1L SnSe2/In(101) interface | ML-r2SCAN+rVV10 with HSE06 band edges (remark: this method failed a lab check) | n-type Schottky barrier: 0.03 eV
NbAu2/c-BN(110) contact | ML-r2SCAN | specific interface energy γi: 3.69 J/m^2
amorphous As44Sb14Se42 | ML-r2SCAN+rVV10 (remark: a learned potential made the glass) | density ρ: 4.79 g/cm³
1L WS2 covered by Zr0.6Tb0.4O1.8 | ML-r2SCAN with hybrid band edges (remark: a learned potential made the glass; this method failed a lab check; 4f levels left out) | conduction-edge offset (insulator minus the semiconductor): 2.34 eV
melt-quenched amorphous cobalt-tungsten-gallium-zirconium (69 at.% Co, 13 at.% W, 9 at.% Ga and 9 at.% Zr) | ML-r2SCAN (remark: a learned potential made the glass; the modulus is about 15% above a fully relaxed glass's) | E: 153 GPa
bilayer LiAlP2S6 | ML-r2SCAN+rVV10 (remark: this method failed a lab check) | separation work: 0.230 J/m^2
Pd5In3/β-Ga2O3(-201) contact | ML-r2SCAN with HSE06 band edges (remark: this method failed a lab check) | n-type Schottky barrier: 0.85 eV
CdGeAs2 (I-42d), Cd and Ge on each other's sites, charge: 0 | ML-r2SCAN | close anti-site pair energy: 1.29 eV
amorphous Si86Ca14 oxide | ML-r2SCAN (remark: a learned potential made the glass) | εs: 5.06
glassy germanium-silicon-tellurium-selenium (57 at.% Ge, 7 at.% Si, 24 at.% Te and 12 at.% Se) | ML-r2SCAN+D3 (remark: a learned potential made the glass) | predicted electronic band gap ignoring tail states: 1.14 eV
BaSrCaWO6(001) (P222) | ML-r2SCAN | E_vac − E_VBM: 4.57 eV
Ba3Bi4 (P2_13) | ML-r2SCAN, quasi-harmonic to first order | r2SCAN-calculated average linear thermal expansivity at T = 300 K: 19.6 ×10⁻⁶ K⁻¹
Sc2Ir (P6_3/mmc) | ML-r2SCAN, quasi-harmonic to first order | r2SCAN-calculated average linear thermal expansivity at T = 300 K: 10.0 ×10⁻⁶ K⁻¹
Rb3Al2As3 (P21/m) | ML-r2SCAN+rVV10 | predicted bandgap: 1.66 eV
Zn2MnO4 (P4_322), at 300 K | ML-r2SCAN+U | κ_lat without phonon-isotope scattering: 12.0 W/m·K
amorphous Ga13Si9Te62S16 | ML-r2SCAN+D3 (remark: a learned potential made the glass) | energy of formation per atom: -0.18 eV atom⁻¹